However they are worded, all statements below give machine-learned estimates of the named method's results, not calculations or measurements. Some random noise has been added.

When Se on Ge's site next to interstitial Zr in diamond-cubic Ge (Fd-3m) is treated with estimated HSE06, the Eb (neutral pair from neutral constituents, energy cost of separating the pair) is 1.30 eV.
Estimated HSE06 predicts the interstitial detachment energy (cost of moving the added interstitial far from the cluster, all species neutral) for germanium containing one hydrogen atom in an interstitial position attached to a vacancy decorated with four N on adjacent substitutional sites to be 2.7 eV.
Here the binding energy Eb (neutral defects, positive = bound) for a complex of substitutional C and substitutional Ba in diamond cubic Si (Fd-3m, No. 227) is given by estimated HSE06 as 1.3 eV.
The binding energy (positive if they attract) (between neutral defects) for the Ag-Ru pair (Ag(Ge)–Ru(i)) in diamond-cubic germanium, according to estimated HSE06, is about 1.47 eV.
Modelling the copper–sulfur complex (Cu_Ge–S_i) in zinc-blende SiGe (chemically ordered alloy) with estimated HSE06, one finds that the pairing energy (neutral pair from neutral constituents, > 0 is attractive) is 1.37 eV.
Method: estimated HSE06; property: pair binding energy for neutral defects (energy released on pairing); structure: O on Si's site next to interstitial W in zinc-blende SiGe (F-43m, an ordered alloy); value: 1.9 eV.
If estimated HSE06 is used for a bismuth substitutional on silicon neighboring a bromine substitutional on silicon in zinc-blende Si0.5Ge0.5 (an ordered alloy), the resulting binding energy E_b (positive = bound) for neutral defects is about 1.11 eV.
Using estimated HSE06, we find that the binding energy (positive if they attract) (between neutral defects) for the O-Nb pair ($\mathrm{O_{i}}$–$\mathrm{Nb_{Si}}$) in Si is about 1.6 eV.
If estimated HSE06 is used for a defect pair of a scandium interstitial and silicon-site vanadium in zinc-blende SiGe (long-range-ordered alloy), the resulting E_bind (isolated defects minus complex) for neutral defects is about 1.4 eV.
In this work, the E$_{b}$ (energy released on pairing) for neutral defects for Cr on Ge's site next to Sb on Ge's site in diamond-cubic Ge (Fd-3m) at the estimated HSE06 level is 1.44 eV.
Evaluating the E_bind (neutral pair from neutral constituents, > 0 is attractive) for interstitial Au paired with a Sb atom occupying a Si lattice site (Au_i–Sb_Si) in zinc-blende SiGe (ordered alloy phase) with estimated HSE06 gives about 1.04 eV.
Estimated binding energy Eb for neutral defects (energy cost of separating the pair) for a defect pair of substitutional ruthenium and a zirconium interstitial defect (Ru_Si–Zr_i) in silicon-I (estimated HSE06): 2.0 eV.
Property: binding energy of the added interstitial; system: interstitial silver trapped by a vacancy whose nearest neighbours include one Bi in diamond-cubic germanium (Fd-3m, no. 227) (remark: all defects neutral); estimated HSE06 value: 3.2 eV.
Estimated total binding energy for a vacancy whose nearest neighbours include one P and one Al in diamond-cubic Ge (remark: all defects neutral) (estimated HSE06): 2.0 eV.
Note that the estimated HSE06 complex binding energy for neutral pair from neutral constituents (energy released on pairing) for an interstitial C atom complexed with an interstitial Au atom in Si is about 1.0 eV.
Estimated Eb for neutral pair from neutral constituents (energy released on pairing) for N on Ge's site next to interstitial Pt in zinc-blende SiGe (F-43m, an ordered alloy) (estimated HSE06): 1.5 eV.
